Estimates, from a fitted model

# ML-estimated highest zone-center phonon frequency [cm⁻¹]; ML-estimated thermal conductivity [W m⁻¹ K⁻¹]; ML-estimated volume per atom V₀ [Å³]
Cr$_3$Sr$_2$P$_2$Se$_2$ | 347 3.13 20
Na0.95K0.05HoF4 | 441 3.66 12.9
LiGe0.05C11.95 (P6/mmm) | 1624 93 8.6
Rh0.4Mn0.6O2 | 719 11.7 9.8
Mn$_2$BaH$_6$ | 1600 3.78 11.6
Ag$_2$Ta$_2$F$_3$ | 396 13.1 14.4
HoP$_{0.1}$As$_{0.9}$O$_4$ | 931 7.3 12.8
NaIn$_{0.7}$Fe$_{0.3}$O$_2$ | 561 3.69 12.0
Sn$_3$V$_5$ | 297 5.7 16.7
CuPC$_2$ | 1564 9.8 14.3
Bi$_2$NiMnO$_6$ | 649 1.93 11.9
Al3AgAs2S2 (P-4m2) | 452 2.30 22
Ba2LiIO6 | 702 2.24 13.7
Re$_3$Y$_5$C$_8$ | 933 10.5 13.9
Sc$_2$Ge | 285 5.4 20
AlSb$_2$ (Pa-3) | 263 7.2 26
PtCeSr$_2$O$_6$ | 702 2.76 13.8
Bi$_5$Nd$_3$O$_{12}$ (Ia-3d) | 643 1.46 16.6
ReAs2 | 305 14.2 16.6
Cu$_5$CrO$_8$ (P2$_1$/c) | 832 2.76 11.7
Ag$_2$GeSi$_3$O$_9$ | 1128 1.79 12.5
K2La2Hf3O10 | 763 2.86 14.7
MoCs$_2$Cl$_4$O$_2$ | 918 0.59 28
In$_2$H$_2$Se | 1864 2.67 20